Surrogate-model predictions

ML-estimated hybrid DFT (HSE06) run on 4H-SiC [P63mc], Cl on Si's site next to Pd on Si's site (remark: shallow levels aren't counted) finished: transition level above valence band (+2/+1) = 0.74 eV
ML-predicted hybrid DFT (HSE06) run on monoclinic ZrO2 [P21/c], Sc on Zr's site next to W on Zr's site (remark: shallow levels aren't counted) finished: transition level above valence band (0/-1) = 3.74 eV
ML-predicted hybrid DFT (HSE06) run on indium gallium zinc oxide [P2/m], Sn-Mn pair (Sn_In–Mn_In), compositionally ordered alloy (remark: shallow levels aren't counted) finished: transition level above valence band (+2/+1) = 0.55 eV
surrogate hybrid DFT (HSE06) run on rhombohedral lanthanum aluminium oxide, Ti-C pair (Ti_Al–C_Al) (remark: shallow levels aren't counted) finished: transition level above valence band (+2/+1) = 4 eV
ML-predicted hybrid DFT (HSE06) run on zinc-blende gallium monoarsenide [F-43m], Si-Sc pair (Si_As–Sc_Ga) (remark: shallow levels aren't counted) finished: transition level above valence band (0/-1) = 0.15 eV
ML-hybrid DFT (HSE06) run on ordered Hf0.5Zr0.5O2 [Pc], Mg-Ag pair (Mg_Hf–Ag_Hf), compositionally ordered alloy (remark: shallow levels aren't counted) finished: transition level above valence band (-3/-4) = 2.15 eV
ML-hybrid DFT (HSE06) run on diamond-cubic Ge [Fd-3m], Al on Ge's site next to interstitial N (remark: shallow levels aren't counted) finished: transition level above valence band (0/-1) = 0.72 eV
ML-predicted hybrid DFT (HSE06) run on monoclinic HfO2 [P21/c], interstitial Co next to interstitial H (remark: shallow levels aren't counted) finished: transition level above valence band (+4/+3) = 1.14 eV